The V_Bi^× defect in polarite (Pd2PbBi) (Bi-rich) was studied in ML-DFT-r2SCAN, where its E_form equals 1.49 eV.

The V_Ni^× defect in Co1 Ni4 (I4/mmm, no. 139) (Ni-rich) was studied in ML-DFT-r2SCAN, where its E_form equals 1.51 eV.